# A fitted model's guesses for known or invented materials (not simulated directly)

We ran ML-HSE06 with spin–orbit coupling on the aluminum phosphide–AlP0.375As0.625 heterointerface (substrate: In0.1875Al0.8125P(001)) (remark: this method failed a lab check) and found that its conduction band lineup (second layer measured from the first layer) is 0.20 eV.